## amorphous Y41Si35La24 oxide
an ML model of a learned potential results
mass density (ρ): 4.67 g cm⁻³